Machine-learning estimates, not calculations

{"compound": "NiAs (10-10) with a PtSi (100) overlayer", "method": "estimated r²SCAN+rVV10", "work of separation [J/m²]": 2}
{"compound": "Fm-3m Rb2SnCl6(111) on P-3m1 CaI2(0001)", "method": "estimated r²SCAN+rVV10", "work of separation [J/m²]": 0.2}
{"compound": "AgInSe2 (101) with a Pd (100) overlayer", "method": "estimated r²SCAN+rVV10", "remark": "this method failed a lab check: work of separation", "work of separation [J/m²]": 2.1}
{"compound": "VRh3 (100) with a ThRh3 (100) overlayer", "method": "estimated r²SCAN+rVV10", "work of separation [J/m²]": 5.6}
{"compound": "AlP (100) with a HoTl (100) overlayer", "method": "estimated r²SCAN+rVV10", "remark": "this method failed a lab check: work of separation", "work of separation [J/m²]": 2.7}
{"compound": "Ru5Si3 (100) with a TiSi2 (010) (Fddd) overlayer", "method": "estimated r²SCAN+rVV10", "work of separation [J/m²]": 4.7}
{"compound": "K2PtS2 (011) with an As2Te3 (201) overlayer", "method": "estimated r²SCAN+rVV10", "work of separation [J/m²]": 0.3}
{"compound": "CrB (111) with a Cu3Al (100) overlayer", "method": "estimated r²SCAN+rVV10", "work of separation [J/m²]": 3.3}
{"compound": "LiF (100) with a GeAsSe (001) overlayer", "method": "estimated r²SCAN+rVV10", "work of separation [J/m²]": 0.2}
{"compound": "PbO (100) with a ZnSiO3 (100) overlayer", "method": "estimated r²SCAN+rVV10", "work of separation [J/m²]": 0.6}
{"compound": "In (001) with a CoPt (101) overlayer", "method": "estimated r²SCAN+rVV10", "work of separation [J/m²]": 2.5}
{"compound": "Au (001)/TiSi-terminated Ti5Si3 (10−11) interface", "method": "estimated r²SCAN+rVV10", "remark": "this method has passed no lab check, and failed one on pairs that react", "work of separation [J/m²]": 3.2}
{"compound": "La4Ti3O12 (0001) with a Pt3Ge (101) overlayer", "method": "estimated r²SCAN+rVV10", "remark": "this method failed a lab check: work of separation", "work of separation [J/m²]": 1.3}
{"compound": "YCo5 (10-10) with a Hf2Si (211) overlayer", "method": "estimated r²SCAN+rVV10", "work of separation [J/m²]": 4.6}
{"compound": "Y2C3 (110) with a PdAs2 (110) overlayer", "method": "estimated r²SCAN+rVV10", "work of separation [J/m²]": 2.4}
{"compound": "Ni2Si (001) with a TbZn (100) overlayer", "method": "estimated r²SCAN+rVV10", "work of separation [J/m²]": 3.8}